Estimated by a model fitted to DFT

## film of Mg (0001) (P63/mmc) on RuAl (110) (Pm-3m)
ML-predicted r²SCAN+rVV10 results
interfacial work of separation: 2.74 J/m2

## P6/mmm HfB2(0001) on P63/mmc Ta3AlC2(0001)
ML-predicted r²SCAN+rVV10 results
interfacial work of separation: 7.79 J/m2

## film of NbC (100) (Fm-3m) on Hf2S (10-10) (P63/mmc)
ML-predicted r²SCAN+rVV10 results
interfacial work of separation: 2.14 J/m2

## film of TeO3 (0001) (R-3c) on Sr3V2O8 (0001) (R-3m)
ML-predicted r²SCAN+rVV10 results
interfacial work of separation: 1.13 J/m2

## film of YSb (100) (Fm-3m) on PtIn2 (110) (Fm-3m)
ML-predicted r²SCAN+rVV10 results
interfacial work of separation: 1.17 J/m2

## film of Na (110) (Im-3m) on AlAs (110) (F-43m)
ML-predicted r²SCAN+rVV10 results
remark: this method failed a lab check: work of separation
interfacial work of separation: 0.89 J/m2

## P3221 SiO2(10-11) on Cmcm TlI(010)
ML-predicted r²SCAN+rVV10 results
interfacial work of separation: 0.83 J/m2

## Au(001) on Zr-ended SrZrO3(010) (orthorhombic perovskite structure)
ML-predicted r²SCAN+rVV10 results
remark: this method failed a lab check: a work of adhesion's change between two substrates
interfacial work of separation: 1 J/m2

## NiAl(110) on N-ended Ti3AlN(001) (antiperovskite structure)
ML-predicted r²SCAN+rVV10 results
remark: this method has passed no lab check, and failed one on pairs that react
interfacial work of separation: 2.69 J/m2

## film of Tl (10-11) (P63/mmc) on NiSi (011) (Pnma)
ML-predicted r²SCAN+rVV10 results
interfacial work of separation: 1.43 J/m2

## film of Ta5B6 (010) (Cmmm) on LiCl (100) (Fm-3m)
ML-predicted r²SCAN+rVV10 results
remark: this method failed a lab check: work of separation
interfacial work of separation: 0.32 J/m2

## film of ZrB12 (110) (Fm-3m) on W (110) (Pm-3n)
ML-predicted r²SCAN+rVV10 results
interfacial work of separation: 5.41 J/m2

## film of Tm (10-10) (P63/mmc) on CaZnF4 (001) (I41/a)
ML-predicted r²SCAN+rVV10 results
remark: this method failed a lab check: work of separation
interfacial work of separation: 2.59 J/m2

## R-3m Pt3Te4(0001) on I4/mmm WSi2(110)
ML-predicted r²SCAN+rVV10 results
interfacial work of separation: 1.33 J/m2

## film of Tm2O2S (01-11) (P-3m1) on Si2N2O (110) (Cmc21)
ML-predicted r²SCAN+rVV10 results
interfacial work of separation: 1.83 J/m2

## Ga (010)/orthorhombic perovskite-type LaInO3 (010) interface
ML-predicted r²SCAN+rVV10 results
remark: this method failed a lab check: a work of adhesion's change between two substrates
interfacial work of separation: 2.53 J/m2